# Surrogate-model predictions

ML-DFT (r2SCAN) gives the Pr3Si2O7Cl3(101) surface (P2_1) a surface formation energy of 0.76 J m-2.

ML-DFT (r2SCAN) gives the Ag2HgSnSeS3(010) surface (Cm) a surface formation energy of 0.35 J m-2.

ML-DFT (r2SCAN) gives the (10-11) surface of Mn2Co3Ga (P63/mmc) a surface formation energy of 2.00 J m-2.

ML-r2SCAN+rVV10 predicts that the (001) surface of La6SnP4 (Cmcm) has a surface formation energy of 1.04 J m-2.

ML-r2SCAN+rVV10 gives the (11-20) surface of Ba2BeAl (R3m) a surface formation energy of 0.47 J m-2.

ML-DFT (r2SCAN) gives the Ti2HfO6(10-11) surface (P321) a surface formation energy of 1.19 J m-2.

ML-DFT (r2SCAN) predicts that the BaMgAl4(101) surface (P4/mmm) has a surface formation energy of 0.77 J m-2.

ML-DFT (r2SCAN) predicts that the Pt3Fe2Mn4(101) surface (Pm) has a surface formation energy of 1.81 J m-2.